Source of all values: a machine-learned model estimating the named method's output, not calculations or measurements. Some random noise has been added.

The estimated r2SCAN value of the relaxed work of adhesion for the CuAu(101)/C49-type TiSi2(010) stack with Cl at 1/3 monolayer coverage between the layers (remark: not checked against measurements) is about 0.4 J/m2.
What does estimated r2SCAN give for the relaxed separation energy per unit area of an overlayer of Co(0001) on zircon-type ScPO4(100) with S at a coverage of 2/3 ML at the buried interface (remark: not checked against measurements)? 0.1 J/m².
The work of separation after relaxation for the Co(0001)/bixbyite-type Y2O3(110) interface after the addition of S impurities at 1.1e15 cm⁻² (remark: this method failed a lab check: a work of adhesion's change between two substrates), according to estimated r2SCAN+rVV10, is about 0.6 J/m².
Going by estimated HSE06, the association energy (energy released on pairing, with all species neutral) for the 1NN complex of O occupying one Ge site with the Ni_i defect in SiGe should be 1.78 eV.
